Approximate values from a learned model (not first-principles results).

Q: What does an ML model of a dielectric-dependent hybrid + SOC give for PbHfO3/NaTaO3 on SrTiO3(001) (remark: this method failed a lab check)?
A: The CBO (NaTaO$_{3}$ relative to PbHfO$_{3}$) is 0.18 eV.

Task: estimate the ML-r2SCAN on a learned potential's paths result for oxygen diffusion via vacancies in C$_{4}$H$_{8}$MnN$_{2}$O$_{6}$ in P2$_{1}$/c (ion charge: -2, path: the easiest).
Answer: E$_{mig}$ 0.81 eV

Q: What does ML-HSE06 hybrid DFT give for Nd$_{2}$Pt$_{2}$S$_{7}$ in Fd$\bar{3}$m?
A: The formation energy from the elements is -1.26 eV/atom.

Q: What does ML-r2SCAN meta-GGA give for Cr$_{5}$Si$_{3}$ in P6$_{3}$/mcm?
A: The bulk resistivity at room temperature is 103 uOhm cm.

Q: What does ML-r2SCAN meta-GGA give for a dilute solid solution of tin in bcc niobium?
A: The dissolution energy from the elemental solute is -0.80 eV.

Q: What does ML-r2SCAN meta-GGA give for Ra$_{2}$ThO$_{4}$ in Pbam?
A: The G-modulus is 35.9 GPa.

Task: estimate the ML-r2SCAN+rVV10 result for ML PtTe$_{2}$ in contact with NiTe$_{2}$.
Answer: unrelaxed work of separation W$_{sep}$ 0.40 J/m²

Q: What does ML-r2SCAN meta-GGA give for a Cd$_{3}$Be gate on amorphous SiO$_{2}$ (remark: a learned potential made the glass; this method failed a lab check)?
A: The effective gate work function φ$_{m}$,eff is 3.80 eV.

Q: What does ML-r2SCAN+rVV10 with HSE06 band edges give for P-6m2 WN(10-10) on Fddd Sc2Se3(001) (remark: this method failed a lab check)?
A: The n-SBH is 0.64 eV.

Q: What does ML-r2SCAN+rVV10 give for CaVO$_{3}$F in R3c?
A: The bulk modulus K is 89 GPa.

Q: What does ML-r2SCAN meta-GGA give for Sr$_{2}$CuAuN in P4/mmm?
A: The unscreened plasma frequency is 3.93 eV.

Q: What does ML-r2SCAN+rVV10 give for amorphous Sn59Zn33In8 oxide (remark: a learned potential made the glass)?
A: The energy of formation is -1.71 eV/atom.